These calculated values have been blurred a little, so none is exact

When interstitial He (He(i)) diffusion in bcc tantalum metal is calculated with approximate DFT-r2SCAN, the E_mig for 3D diffusion is 0.32 eV. We ran approximate DFT-r2SCAN on interstitial Ga (Ga(i)) diffusion in ordered ferroelectric Hf0.5Zr0.5O2 (+1 charge state) and found that its migration barrier along [1 0 0] is 1.27 eV. We ran approximate DFT-r2SCAN on interstitial Sn (Sn(i)) diffusion in hexagonal boron nitride (+2 charge state) and found that its energy barrier for migration within the (0 0 1) plane is 0.2 eV. When the F-H pair (F(O)–H(i)) in tetragonal zirconium orthosilicate (I41/amd, #141) is calculated with approximate DFT-HSE06 (remark: the host may rearrange around F_O(-1)), the binding energy (F(O)′ + H(i)′ ⇌ (F(O)-H(i))′′, isolated defects minus complex) is 0.06 eV.